ML estimates for known or invented materials (not calculations).

| compound | space group | functional | predicted energy gap [eV] |
|---|---|---|---|
| Cr2MgO5 | C2/m | ML-r2SCAN+U | 0.40 |
| CrWO6 | P21 | ML-r2SCAN+rVV10 | 2.12 |
| In6FeY | P4/mmm | ML-DFT-r2SCAN | 0.00 |
| Ni2GeS4 | Pnma | ML-r2SCAN+rVV10 | 0.82 |
| InSiPS | P63mc | ML-r2SCAN+rVV10 | 0.93 |
| CsPtHg3 | Pm-3m | ML-DFT-r2SCAN | 0.00 |
| Mo2Ta2O11 | R-3m | ML-TASK | 3.52 |
| NbCu2LiS4 | P-42m | ML-DFT-r2SCAN | 1.88 |
| Ba2SrMn9CoN8 | P42/mmc | ML-DFT-r2SCAN | 0.00 |
| U2CuGa3 | Imm2 | ML-DFT-r2SCAN | 0.00 |
| Ta7InO19 | P-6c2 | ML-DFT-r2SCAN | 2.86 |
| GaTiP2 | I41md | ML-DFT-r2SCAN | 0.00 |
| ThTa26C27 | Fm-3m | ML-DFT-r2SCAN | 0.00 |
| Bi6Fe10Sb2P3 | P-62m | ML-r2SCAN+rVV10 | 0.00 |
| Bi4Nb3O12Br3 | P1 | ML-r2SCAN+D4 | 2.19 |
| Ge5Te6 | P-31c | ML-DFT-r2SCAN | 0.00 |